Machine-learning estimates, not calculations

1. tungstenite (WS2) (space group P63/mmc), Mo-Mo pair (Mo_W–Mo_W): ML-predicted DFT-HSE06 E_b for Fermi energy at the conduction band edge (energy released on pairing) -0.17 eV
2. baddeleyite-type HfO2, Fe-H pair (Fe_i–H_i): estimated DFT-HSE06 E_b for Fermi level at the host's own trapped hole's level (energy released on pairing) -1.2 eV
3. SnO2 (space group P42/mnm), Fe migration by the vacancy mechanism, rutile, on Sn's site, paired with a vacancy of Sn, charge -5: estimated DFT-r2SCAN migration barrier 2.03 eV
4. wurtzite AlN (space group P63mc), Mn on Al's site next to P on Al's site: ML-DFT-HSE06 E_b for Fermi energy at the conduction band edge (energy released on pairing) -0.32 eV
5. alpha-quartz SiO2 (space group P3221), Cu-N pair (Cu_i–N_i): ML-DFT-HSE06 E_b for neutral defects (energy released on pairing) 4.63 eV
6. GaAs, Cl-Li pair (Cl_As–Li_i): estimated DFT-HSE06 (remark: shallow levels aren't counted) ε(+3/+1) − E_v 0.56 eV
7. anatase TiO2 (space group I41/amd), Ta hopping between interstitial positions, net charge +5: ML-DFT-r2SCAN migration barrier 2.33 eV
8. θ-Al2O3 (space group C2/m), Br–vacancy pair moving on the O sublattice, singly positive: ML-estimated DFT-HSE06 migration barrier 4.31 eV
9. cuprite Cu2O (space group Pn-3m), Co hopping between interstitial positions, triply positive: ML-predicted DFT-r2SCAN migration barrier 0.76 eV
10. 4H-SiC, Cl-Mn pair (Cl_C–Mn_i): ML-DFT-HSE06 (remark: shallow levels aren't counted) ε(+4/+3) − E_v 0.49 eV
11. diamond cubic Si (space group Fd-3m), interstitial C next to interstitial vanadium (V, which isn't a vacancy): estimated DFT-HSE06 E_b for neutral defects (energy released on pairing) 2.29 eV
12. Pt (space group Fm-3m), Zr migration by the vacancy mechanism, fcc, on Pt's site, paired with a vacancy of Pt: ML-DFT-r2SCAN migration barrier 1.5 eV
13. ZrHfO4 (space group Pc), Ca-Zr pair (Ca_Zr–Zr_Hf), compositionally ordered alloy: ML-DFT-HSE06 E_b for neutral defects (energy released on pairing) 0.14 eV
14. monoclinic ZrO2 (space group P21/c), Ca on Zr's site next to Sn on Zr's site: ML-DFT-HSE06 E_b for Ca_Zr⁰ + Sn_Zr⁰ → (Ca_Zr-Sn_Zr)⁰ (energy released on pairing) 0.41 eV
15. zinc-blende SiGe, La-Sn pair (La_Ge–Sn_Ge), compositionally ordered alloy: estimated DFT-HSE06 E_b for La_Ge⁺¹ + Sn_Ge⁰ → (La_Ge-Sn_Ge)⁺¹ (energy released on pairing) 0.2 eV
16. AlAs, C-Ti pair (C_Al–Ti_Al): ML-predicted DFT-HSE06 E_b for C_Al⁺¹ + Ti_Al⁺¹ → (C_Al-Ti_Al)⁺² (energy released on pairing) -0.19 eV
17. ZnGaInO4 (space group P2/m), Zr-vacancy pair (Zr_Zn–V_Zn), compositionally ordered alloy: estimated DFT-HSE06 (remark: shallow levels aren't counted) ε(+1/0) − E_v 0.62 eV
18. ZnTe (space group F-43m), Ru migration by the interstitial mechanism, zinc-blende, charge +2: surrogate DFT-HSE06 migration barrier 1.21 eV
19. wurtzite BeO (space group P63mc), vanadium interstitial complexed with a vanadium interstitial: estimated DFT-HSE06 E_b for vanadium_i⁺¹ + vanadium_i⁺¹ → (vanadium_i-vanadium_i)⁺² (energy released on pairing) 0.72 eV
20. h-BN (space group P63/mmc), Ti-Fe pair (Ti_B–Fe_i): ML-DFT-HSE06 E_b for neutral defects (energy released on pairing) 1.48 eV
21. beta-Ga2O3, S-Ni pair (S_O–Ni_i): ML-DFT-HSE06 E_b for S_O⁰ + Ni_i⁰ → (S_O-Ni_i)⁰ (energy released on pairing) 0.22 eV
22. diamond-cubic C (space group Fd-3m), B hopping between interstitial positions, net charge 0: ML-predicted DFT-r2SCAN migration barrier 1.2 eV
23. hexagonal La2O3, In-Si pair (In_La–Si_La): ML-DFT-HSE06 E_b for In_La⁻² + Si_La⁻¹ → (In_La-Si_La)⁻³ (energy released on pairing) 0.33 eV
24. α-SnO (space group P4/nmm), Ga on O's site next to La on Sn's site: estimated DFT-HSE06 E_b for Ga_O⁺³ + La_Sn⁺¹ + e⁻ → (Ga_O-La_Sn)⁺³ (energy released on pairing) 1.02 eV